Estimates, from a fitted model

Columns: ML-estimated atomic volume [Å³]; ML-estimated melting point [kelvins]
VTaH₆ClO₆ [P2₁, no. 4], 10.34 820
Na₂NbCuC₆N₆, 16.25 689
CFN₅O₃Se₅, 17.02 463
Sr₈Tl₃WCu₄O₂₀, 13.76 1574
Li₂NaCr₂GdF₁₂, 12.00 1137
SiLi6MoO8, 9.26 1262
HNbOSr, 14.48 1510
SrZnPd [Pnma, no. 62], 22.5 1055